ML-r2SCAN+rVV10 with HSE06 band edges gives rhombohedral KTbS2(0001) grown on tetragonal SrAu2O4(100) (remark: 4f levels left out) a valence band step from the substrate to the film of 1.35 eV.
ML-r2SCAN+rVV10 with HSE06 band edges gives orthorhombic CaSc2O4(100) grown on orthorhombic As2SO6(001) a valence band step from the substrate to the film of 0.82 eV.